Surrogate-model predictions for materials that may not exist (not simulated directly):

1L SnO contacted by MoSi2(110) was studied in ML-r2SCAN+rVV10, where its work of adhesion W_adh for rigid separation equals 1.30 J m⁻².
Within ML-DFT (r2SCAN), a-Si22.2Al8.7B8.7O39.8N20.5 (remark: a learned potential made the glass) is found to have a static relative permittivity of 5.84.
Within ML-HSE06 with spin–orbit coupling, a Cd0.9375Mg0.0625Se0.25Te0.75/Hg0.3125Mg0.6875S0.125Te0.875 heterostructure, (110) orientation, at the in-plane lattice constant of MgSe0.1875Te0.8125 (remark: this method failed a lab check) is found to have a band offset VBM(Cd0.9375Mg0.0625Se0.25Te0.75) − VBM(Hg0.3125Mg0.6875S0.125Te0.875) of 0.21 eV.
Within ML-DFT (r2SCAN), Tl solute in hcp Co at 600 K is found to have a Gibbs free energy of grain boundary segregation of -0.83 eV.
the Ni(111)–La2SiO5(100) (X1 oxyorthosilicate structure) interface was studied in ML-r2SCAN+rVV10 with HSE06 band edges, where its n-SBH equals 2.82 eV.
Within ML-DFT (r2SCAN), V4Rh3Pt2 (C2/m) is found to have a ΔHf of -0.48 eV/atom.
Within ML-DFT (r2SCAN), Sc4Mg3Ni (P4/mmm) is found to have a plasma energy of 3.55 eV.
Within ML-DFT (r2SCAN), ScTaGa2 (Pnma) is found to have a predicted Eg of 0.00 eV.
A neutral Ag vacancy in Ag4SnSe5 (I4/m) (Ag-rich) was studied in ML-r2SCAN+rVV10, where its ΔEf equals 0.74 eV.
Within an ML model of a dielectric-dependent hybrid with spin–orbit coupling, a β-AlIn0.25Ga0.75O3/β-Ga2O3 heterostructure, (−201) orientation, at the in-plane lattice constant of β-Al0.75In0.5Ga0.75O3 (remark: this method failed a lab check) is found to have a band offset CBM(β-Ga2O3) − CBM(β-AlIn0.25Ga0.75O3) of -0.65 eV.
Within ML-hybrid DFT (HSE06), amorphous As76La14Sc10 oxide (remark: a learned potential made the glass) is found to have a predicted gap with tail states of 4.69 eV.
Within ML-DFT (r2SCAN), a KNa3Sn2Hg2Te8(001) slab (I-42m) is found to have a valence band maximum below the vacuum level of 4.80 eV.
In3AgRh3W3 (P2/c) was studied in ML-DFT (r2SCAN), where its bulk modulus K equals 167 GPa.
Ni37MnO38 (R-3) was studied in ML-r2SCAN+U, where its hole mass equals 5.8 m_0.
Within ML-HSE06 with spin–orbit coupling, Al0.1875Ga0.8125N/Mg0.25Cd0.125Zn0.625O on ZnO(0001) (remark: this method failed a lab check) is found to have a band offset CBM(Mg0.25Cd0.125Zn0.625O) − CBM(Al0.1875Ga0.8125N) of -0.52 eV.
Within ML-r2SCAN+rVV10, the NiSi(111)/ZrS2(0001) interface (remark: this method failed a lab check) is found to have an interface separation energy of 1.13 J m⁻².
Within ML-DFT (r2SCAN), Ca13Cu9Si5Ir3 (F-43m) (remark: without LO-TO splitting) is found to have a highest optical phonon frequency at Γ of 343 1/cm.
a ScAgPo2(10-12) slab (P-3m1) was studied in ML-DFT (r2SCAN), where its specific surface energy equals 0.32 J m⁻².
Within ML-DFT (r2SCAN), the Y–C antisite pair in Y2Sc2C3 (I2_13) (charge: 0) is found to have a formation energy of a close antisite pair of 7.54 eV.
Within ML-DFT (r2SCAN), a neutral O vacancy in Ba2Hf7O16 (R-3) (O-rich) is found to have a ΔEf of 6.41 eV.
A C-on-Zn antisite defect (C_Zn) in BaC2ZnO5 (Pc) (under the most favorable growth conditions for the defect) was studied in ML-r2SCAN with HSE06 band edges (remark: further charges may be stable), where its formation energy with the Fermi level at midgap equals 2.74 eV.
an Ir2HfSn(100) slab (Fm-3m) was studied in ML-DFT (r2SCAN), where its specific surface energy equals 1.58 J m⁻².
the KF(100)/Ca3PN(110) interface was studied in ML-r2SCAN+rVV10 (remark: this method failed a lab check), where its interface separation energy equals 0.52 J m⁻².
Within ML-r2SCAN+rVV10, the SrNb4O6(001)/Nb5N6(10-10) interface (remark: this method failed a lab check) is found to have an interface separation energy of 2.81 J m⁻².
SrMg2H6 (Pnma) was studied in ML-hybrid DFT (HSE06), where its predicted Eg equals 4.26 eV.
perovskite CaSnO3(001) deposited on cubic GeTe(100) was studied in ML-r2SCAN+rVV10 with HSE06 band edges, where its band offset VBM(CaSnO3) − VBM(GeTe) equals -3.95 eV.
Within ML-r2SCAN with HSE06 band edges, HfGe2 on a β-Ga2O3(-201) substrate (remark: this method failed a lab check) is found to have an n-SBH of -0.18 eV.
Within ML-DFT (r2SCAN), a Mg3Mn2N4(01-18) slab (R-3m) is found to have an adsorption energy E_ads of O at the r2SCAN level of -0.34 eV.
Within ML-r2SCAN+rVV10, RbTlPbBr6 (P312) is found to have a hole mass of 8.1 m_0.
Within ML-DFT (r2SCAN), ordered BaTe4.5S4.5 (P2_1) is found to have a me* of 1.04 m_0.
cubic C(110) deposited on BaSiN2(010) was studied in ML-r2SCAN+rVV10 with HSE06 band edges, where its band offset VBM(C) − VBM(BaSiN2) equals -1.58 eV.
Within ML-r2SCAN+rVV10, the TiRe(111)/CdTe(110) interface (remark: this method failed a lab check) is found to have an interface separation energy of 2.22 J m⁻².